Estimates, from a fitted model

Table. ML-estimated fundamental gap [electron volts].
Si₂GeSrS₆ is 3.1
Ba4Tl3Bi3S8Cl10 is 2.2
EuY₂Se₂S₂ is 1.8
K₃GdO₃ is 3.8
Cs₂CuI₂Cl₂ is 1.7
Li₂SrSnSe₄ is 2.2
BaCu2Ge0.53Sn0.47Se4 (space group P31) is 1.7
AgNa₃GeO₄ is 3.0